Rough figures, taken from calculations and perturbed at random.

Turning to Ca$_\text{Al}$–C$_\text{O}$ in corundum (aluminum(III) oxide) (remark: the host may rearrange around C_O–Ca_Al(+2)), the approximate PBE0 (2+/+) thermodynamic transition level above the valence band edge amounts to about 2.41 eV.
When diffusion of interstitial Zr in zircon-type hafnium(IV) silicate (q = +4) is treated with approximate r2SCAN, the migration energy barrier along the [0 0 1] direction is 1.0 eV.
The table lists the approximate HSE06 (+/−) thermodynamic transition level above the valence band edge for S$_\text{C}$–N$_\text{C}$ in carbon (Fd$\bar{3}$m, cubic) (remark: N_C–S_C(-1) has rearranged away from the named sites) as about 4.01 eV.
The short answer is that the approximate HSE06 (+/0) thermodynamic transition level above the valence band edge for Ga on Sn's site next to interstitial H in rutile SnO2 (P42/mnm) is about -0.25 eV.
The approximate r²SCAN+rVV10 with HSE06 band edges functional places the band offset CBM(MgF$_2$) − CBM(GaP) for P42/mnm MgF2(100) on F-43m GaP(110) at about 1.4 eV.
System: S on C's site next to a vacancy of C in 4H-SiC (P63mc); functional: approximate HSE06; binding energy of the complex (positive = bound) for (S$_\text{C}$–V$_\text{C}$)$^{0}$ formed from S$_\text{C}^{+}$ + V$_\text{C}^{-}$: 3.34 eV.
